Surrogate-model predictions

ML-r2SCAN+rVV10 gives NaF(100) covered by Co2Al9(001) (remark: this method failed a lab check: work of separation) a W_sep of 0.82 J m⁻². ML-r2SCAN+rVV10 predicts that P63/mmc Hf(10-11) on Pnma BaCl2(001) (remark: this method failed a lab check: work of separation) has a W_sep of 0.87 J m⁻². ML-r2SCAN+rVV10 gives P4/nmm LaSF(001) on Pnnm RuP2(101) a W_sep of 1.29 J m⁻². ML-r2SCAN+rVV10 predicts that Ca4Bi2O(001) covered by ZrB2(11-20) (remark: this method failed a lab check: work of separation) has a W_sep of 1.34 J m⁻².